Estimated by a model fitted to DFT

crystal, symmetry, system, functional, remark, result
theta-alumina, -, N_O–C_Al, surrogate hybrid DFT (HSE06), -, pairing energy (energy cost of separating the pair) for C_Al[+] + N_O[3+] → (C_Al-N_O)[4+] 1.39 eV
hexagonal lanthanum oxide, -, W_La–Ga_La, surrogate hybrid DFT (HSE06), shallow levels aren't counted, (3+/2+) CTL above the VBM 2.84 eV
SrTiO3, I4/mcm, "Lu migration by the interstitial mechanism, tetragonal, charge +3", ML-hybrid DFT (HSE06), -, migration barrier 1.95 eV
3C-silicon carbide, No. 216, O_C–Li_Si, ML-hybrid DFT (HSE06), -, pairing energy (energy cost of separating the pair) for neutral pair from neutral constituents 6.16 eV
zincblende indium phosphide, No. 216, Mg_In–Ga_P, estimated hybrid DFT (HSE06), -, pairing energy (energy cost of separating the pair) for Ga_P[+] + Mg_In[−] → (Ga_P-Mg_In)[0] 0.68 eV
bixbyite In2O3, Ia-3, Mg on In's site next to Na on In's site, ML-estimated hybrid DFT (HSE06), shallow levels aren't counted, (2−/3−) CTL below the CBM 0.66 eV
zincblende gallium phosphide, No. 216, "Se_i migration, q = -2", ML-hybrid DFT (HSE06), -, migration barrier 1.15 eV
wurtzite zinc oxide, No. 186, "In_i migration, q = +3", ML-DFT (r2SCAN), -, migration barrier 0.99 eV
fcc rhodium, No. 225, diffusion of the Nb_Rh-v_Rh complex, ML-DFT (r2SCAN), -, migration barrier 1.78 eV
monoclinic HfO2, P21/c, Se on O's site next to Ti on Hf's site, estimated hybrid DFT (HSE06), shallow levels aren't counted, (6+/4+) CTL above the VBM 0.7 eV
Ga2O3, C2/m, "H migration by the interstitial mechanism, β-phase, charge -1", ML-estimated DFT (r2SCAN), -, migration barrier 0.99 eV
beta-silicon nitride, -, v_Si–B_Si, surrogate hybrid DFT (HSE06), shallow levels aren't counted, (3−/4−) CTL above the VBM 3.55 eV
rhombohedral perovskite lanthanum aluminate, -, C_i–Mg_Al, surrogate hybrid DFT (HSE06), shallow levels aren't counted, (2−/3−) CTL below the CBM 0.98 eV
zircon-type hafnium silicate, -, Ti_Hf–Be_Hf, ML-predicted hybrid DFT (HSE06), -, pairing energy (energy cost of separating the pair) for neutral pair from neutral constituents 0.33 eV
diamond (carbon), -, Pd_C–O_C, ML-hybrid DFT (HSE06), shallow levels aren't counted, (0/−) CTL above the VBM 3.11 eV
alpha-gallium nitride, -, Be_i–v_Ga, surrogate hybrid DFT (HSE06), shallow levels aren't counted, (0/−) CTL above the VBM 1.52 eV
zincblende SiGe, No. 216, "Sc_Si–Pd_Si, ordered alloy phase", ML-hybrid DFT (HSE06), -, pairing energy (energy cost of separating the pair) for Fermi level at the conduction band minimum -0.24 eV
hexagonal boron nitride, -, v_N–I_N, ML-predicted hybrid DFT (HSE06), -, pairing energy (energy cost of separating the pair) for I_N[0] + v_N[0] → (I_N-v_N)[0] 2.43 eV
rhombohedral yttrium oxyfluoride, No. 166, "Br_i migration, q = -1", estimated DFT (r2SCAN), -, migration barrier 1.24 eV
zincblende aluminum arsenide, -, v_As–Ga_Al, ML-predicted hybrid DFT (HSE06), shallow levels aren't counted, (+/0) CTL above the VBM 1.34 eV
HfZrO4 (HZO), No. 7, "Cr_i–B_Zr, ordered alloy phase", ML-estimated hybrid DFT (HSE06), shallow levels aren't counted, (0/−) CTL below the CBM 1.51 eV
diamond cubic Si, Fd-3m, Fe on Si's site next to In on Si's site, ML-predicted hybrid DFT (HSE06), shallow levels aren't counted, (0/−) CTL above the VBM 0.93 eV
2H-tungsten diselenide, -, Sn_W–P_Se, surrogate hybrid DFT (HSE06), shallow levels aren't counted, (2−/3−) CTL above the VBM 1.27 eV
diamond-cubic germanium, -, Li_i–F_Ge, ML-estimated hybrid DFT (HSE06), -, pairing energy (energy cost of separating the pair) for F_Ge[0] + Li_i[+] → (F_Ge-Li_i)[+] 0.82 eV
alpha-quartz silica, No. 154, Cr_i–As_Si, ML-hybrid DFT (HSE06), -, pairing energy (energy cost of separating the pair) for neutral pair from neutral constituents 2.95 eV
C-type scandium oxide, -, Nb_Sc–Ca_Sc, ML-predicted hybrid DFT (HSE06), -, pairing energy (energy cost of separating the pair) for Ca_Sc[−] + Nb_Sc[0] → (Ca_Sc-Nb_Sc)[−] 0.11 eV
alpha-quartz germanium dioxide, -, N_i–I_O, estimated hybrid DFT (HSE06), -, pairing energy (energy cost of separating the pair) for neutral pair from neutral constituents 3.04 eV
garnet YAG, No. 230, "Ge_i migration, q = +2", ML-predicted DFT (r2SCAN), -, migration barrier 0.99 eV
tetragonal rutile tin dioxide, -, v_Sn–S_O, estimated hybrid DFT (HSE06), shallow levels aren't counted, (2+/−) CTL below the CBM 0.56 eV
monoclinic zirconia, -, Fe_i–Ti_Zr, ML-estimated hybrid DFT (HSE06), shallow levels aren't counted, (4+/3+) CTL above the VBM 0.23 eV
TaC, Fm-3m, "As migration by the vacancy mechanism, rock-salt, on Ta's site, paired with a vacancy of Ta", surrogate DFT (r2SCAN), -, migration barrier 4.48 eV
zincblende gallium antimonide, -, Li_i–Cl_i, ML-estimated hybrid DFT (HSE06), -, pairing energy (energy cost of separating the pair) for Cl_i[+] + Li_i[+] → (Cl_i-Li_i)[2+] 0.05 eV